EuB3O6 (Pbcn) by ML-r²SCAN (remark: without LO-TO splitting) -> highest Γ-point phonon frequency 1541 cm⁻¹
tungsten magnesium oxide glass (W0.77Mg0.23O2.54) by ML-r2SCAN+rVV10 (remark: a learned potential made the glass) -> ρ 5.37 g/cm^3